A fitted model's guesses for possibly hypothetical materials (not simulated directly):

apatite-type Ba5As3O12F was studied in ML-r2SCAN, where its 33 component of the elastic stiffness tensor in Voigt notation equals 111 GPa.
Within ML-r2SCAN+U, NiCuP2O7 (C2, #5) (at 300 kelvin) is found to have a frequency ω at which the normalized cumulative κL reaches 90% of 342 cm^-1.